About these data: all values are estimated by a machine-learned model of the named method and are neither calculated nor measured. Some random noise has been added.

We report the ML-estimated r2SCAN bulk-to-interface transfer energy (dopant energy at the best interface site minus that in the semiconductor) for N on the Si sublattice at the interface between amorphous SiO1.22N0.52 and Si(001) (remark: an idealized interface; a learned potential made the glass) as -1.79 eV.
In the ML-estimated r2SCAN description of the NiGe/Si(001) heterointerface hosting Fe at an interstitial site (remark: an idealized interface), the dopant segregation energy (best interface site relative to the semiconductor interior, negative if the interface is preferred) is about -2.61 eV.
Modelling the TiAl3/Si(111) heterointerface hosting the Ti interstitial (remark: an idealized interface) with ML-estimated r2SCAN, one finds that the segregation energy (dopant energy at the best interface site minus that inside the semiconductor) is about -1.44 eV.
The value we adopt for the ML-estimated r2SCAN segregation energy (best interface site versus semiconductor bulk, negative values favour pile-up) of the HfGe/Ge(110) interface with Sn on the Ge sublattice (remark: an idealized interface) is about -0.3 eV.
ML-estimated r2SCAN segregation energy per atom (most stable interface position minus a position inside the semiconductor) for a single Al atom replacing Si sitting between the PdSi film and the Si(110) surface (remark: an idealized interface): about -0.9 eV.
